Surrogate-model predictions

The interstitial Br atom carrying total charge -1 in rhombohedral LaAlO3 was studied in ML-HSE06, where its rate-limiting migration barrier equals 1.15 eV.
Within ML-estimated r2SCAN, migration of interstitial chromium in SnO2 in P42/mnm (rutile, charge +2) is found to have a migration barrier of 0.82 eV.
Within ML-predicted r2SCAN, O-site As with an adjacent O vacancy carrying total charge -1 in ZrO2 (tetragonal) is found to have a rate-limiting migration barrier of 2.86 eV.
Within ML-predicted r2SCAN, the N_O–V_O complex in the 0 charge state in polar orthorhombic HfO2 is found to have a migration barrier of 2.26 eV.
Within surrogate r2SCAN, the interstitial Ti atom, q = +4 in SiC in P63mc (4H) is found to have a migration barrier of 2.59 eV.
Within estimated r2SCAN, Co_int [-1] in BN (hexagonal) is found to have an activation energy for migration of 0.18 eV.
The interstitial Ru atom in charge state +2 in Ge (diamond-cubic) was studied in ML-r2SCAN, where its hopping barrier for long-range diffusion equals 0.89 eV.
The +2 state of interstitial Cr in rutile GeO2 was studied in ML-r2SCAN, where its long-range migration barrier equals 1.03 eV.
Within ML-predicted r2SCAN, C on interstitial sites [0] in ZrSiO4 in I41/amd (zircon-type) is found to have an activation energy for migration of 1.43 eV.
Within ML-predicted r2SCAN, Ni_N with a neighbouring V_N in TiN in Fm-3m (rock-salt) is found to have an activation energy for migration of 3.53 eV.
Within estimated r2SCAN, interstitial C [0] in Si3N4 (β-phase) is found to have a long-range migration barrier of 1.1 eV.
Interstitial Ti in the 0 charge state in CdTe (zinc-blende) was studied in surrogate r2SCAN, where its migration barrier equals 0.9 eV.
Na migration by the vacancy mechanism in MgO in Fm-3m (rock-salt, on Mg's site, paired with a vacancy of Mg, charge -3) was studied in ML-estimated HSE06, where its migration barrier equals 1.94 eV.
Si migration by the interstitial mechanism in GaP in F-43m (zinc-blende, charge +1) was studied in ML-estimated r2SCAN, where its migration enthalpy equals 0.96 eV.
Within ML-HSE06, W interstitial with charge +1 in zinc-blende AlAs is found to have an activation energy for migration of 1.46 eV.
The La_Al–V_Al complex in fcc Al was studied in ML-estimated r2SCAN, where its activation energy for migration equals 1.69 eV.
Vacancy-mediated Nb_In (V_In partner) carrying total charge -2 in InP (zinc-blende) was studied in surrogate r2SCAN, where its hopping barrier for long-range diffusion equals 1.78 eV.
Within ML-estimated r2SCAN, Ti_i^+2 in bixbyite In2O3 is found to have a long-range migration barrier of 1.66 eV.
Within surrogate r2SCAN, Lu(Rh) diffusing via V(Rh) in Rh in Fm-3m (fcc) is found to have a migration energy of 2.06 eV.
Interstitial Co atoms in charge state 0 in orthorhombic YF3 was studied in ML-r2SCAN, where its kinetic barrier to long-range diffusion equals 0.67 eV.
Within ML-estimated r2SCAN, In migration by the interstitial mechanism in ZnTe in F-43m (zinc-blende, charge +1) is found to have a migration energy of 0.97 eV.
Cu_Ru + V_Ru complex in hcp Ru was studied in ML-predicted r2SCAN, where its migration barrier equals 2.08 eV.
Within estimated r2SCAN, mobile interstitial Ni in the +1 charge state in Al2O3 in C2/m (θ-phase) is found to have a long-range migration barrier of 0.18 eV.
Migration of interstitial hydrogen in BAs in F-43m (zinc-blende, charge -1) was studied in surrogate HSE06, where its migration barrier equals 1.02 eV.
Within ML-estimated HSE06, migration of interstitial Zr in Si2N2O in Cmc21 (orthorhombic, charge +4) is found to have a migration barrier of 1.56 eV.
The +2 state of substitutional Si on the As sublattice diffusing with a As vacancy in InGaAs2 (ordered zinc-blende) was studied in ML-estimated HSE06, where its kinetic barrier to long-range diffusion equals 2.14 eV.
Within ML-estimated r2SCAN, vacancy-mediated tin diffusion in Au in Fm-3m (fcc, on Au's site, paired with a vacancy of Au) is found to have a long-range migration barrier of 0.66 eV.
Re interstitial carrying total charge +3 in Ga2O3 (β-phase) was studied in ML-r2SCAN, where its activation energy for migration equals 1.27 eV.
F atom at an interstitial site in NiSi (orthorhombic) was studied in ML-estimated r2SCAN, where its migration barrier equals 0.56 eV.
The +3 state of P on the N site paired with a N vacancy in AlN (wurtzite) was studied in estimated r2SCAN, where its migration barrier equals 3.51 eV.
Within estimated r2SCAN, the -1 state of mobile interstitial B in wurtzite GaN is found to have a migration energy of 1.82 eV.
Se on the O site paired with a O vacancy with charge +2 in garnet Y3Al5O12 was studied in ML-r2SCAN, where its migration energy equals 2.14 eV.